Surrogate-model predictions

Crystal, Functional, Remark, Interfacial work of separation [J/m²]
TiSe₂ (0001) (P3̄m1) covered by Nb₆C₅ (111̄) (C2/m), estimated r2SCAN+rVV10, -, 1.9
P6/mmm SrPd5(0001) on Fm-3m Rb2O(111), estimated r2SCAN+rVV10, this method failed a lab check: work of separation, 0.7